Q: What does ML-r2SCAN with HSE06 band edges give for TaGe$_{2}$ in contact with O-terminated diamond(001) (remark: this method failed a lab check)?
A: The electron Schottky barrier is 3.3 eV.

Task: estimate the ML-r2SCAN with HSE06 band edges result for ZrCu$_{5}$ in contact with AlGaN$_{2}$(10$\bar{1}$0) (remark: this method failed a lab check).
Answer: electron Schottky barrier 1.5 eV